These calculated values have been blurred a little, so none is exact.

Approximate HSE06 hybrid DFT puts the migration barrier within the (0 0 1) plane for hydrogen diffusing interstitially in GaN (q = +1) at about 0.92 eV.
The short answer is that the approximate r2SCAN with HSE06 band edges Schottky barrier to the valence band for YGa2 on top of ZnO(0001) (remark: this method failed its lab check) is 2.6 eV.
[approximate r2SCAN+rVV10 with HSE06 band edges] The Ev(SnSb2Te4) - Ev(WS2) for a bilayer with WS2 on top of SnSb2Te4 (remark: this method failed a lab check: barrier for holes) is about 0.29 eV.
Method: approximate HSE06 hybrid DFT; property: ε(0/-) − Ev; structure: Mo on W's site next to a vacancy of W in 2H-WS2 (P63/mmc); value: -0.53 eV.
Q: What is the approximate HSE06 with spin–orbit coupling Ev(In0.4375Ga0.5625P) - Ev(Al0.875Ga0.125As) for In0.4375Ga0.5625P/Al0.875Ga0.125As on GaAs(001)? A: about -0.02 eV.
With approximate HSE06 with spin–orbit coupling, the Ev(Ge) - Ev(Si0.4375Ge0.46875Sn0.09375) for the interface of Ge with Si0.4375Ge0.46875Sn0.09375, coherently strained to (001)-oriented Ge is about 0.1 eV.
We consider a strontium substitutional on zirconium (Sr_Zr) in monoclinic ZrO2 (#14) (remark: the host may rearrange around Sr_Zr(+2)), for which the approximate PBE0 metastable ε(2+/+) − Ev is 0.8 eV.
With exchange and correlation described by approximate HSE06 hybrid DFT, the complex binding energy (neutral defects, positive = bound) for the lithium–zirconium complex (Li_i–Zr_Si) in alpha-quartz SiO2 is 1.4 eV.
With exchange and correlation described by approximate HSE06 hybrid DFT, the ε(2+/0) − Ev for the sulfur–sulfur complex (S_O–S_O) in monoclinic HfO2 (#14) (remark: a level of S_O–S_O may be missing) is about 2.36 eV.
What does approximate r2SCAN with hybrid band edges give for the Ev(InGaP2) - Ev(Al0.6Si0.4O1.7) of an Al0.6Si0.4O1.7 gate dielectric on InGaP2 (remark: a learned potential made the glass; this method failed its lab check)? 3.80 eV.
Note on a titanium substitutional on hafnium (Ti_Hf) in ordered Hf0.5Zr0.5O2 (#7, an ordered alloy): ε(-/2-) − Ev with approximate HSE06 hybrid DFT is about 5.19 eV.
Method: approximate r2SCAN with hybrid band edges; property: Ec(Ba0.9Hf0.1O1.1) - Ec(InAlAs2); structure: amorphous Ba0.9Hf0.1O1.1 on InAlAs2 (remark: a learned potential made the glass; this method failed its lab check); value: about 1.02 eV.
[approximate r2SCAN (VASP, relaxed, k points: 4)] The electron barrier height shift for the sulfur impurity occupying silicon site 2 in plane 3, surrounded by 4 Si, at an amorphous Ti0.50Si0.50 contact on silicon (sample 21) is -0.54 eV.
For LaOI on SnS (remark: this method failed a lab check: barrier for holes), approximate r2SCAN+rVV10 with HSE06 band edges gives the Ev(SnS) - Ev(LaOI) as about 2.11 eV.
For the Ec − ε(2+/+) for a phosphorus–indium divacancy (V_P–V_In) in InP (remark: v_In–v_P(+2) can rearrange into a lower defect; at or just beyond a band edge in HSE06), the approximate HSE06 hybrid DFT value is 1.3 eV.
Next is B migration by the interstitial mechanism in Si2N2O (Cmc21, orthorhombic, charge +3), where approximate HSE06 hybrid DFT puts the migration energy barrier along the [0 0 1] direction at 1.6 eV.
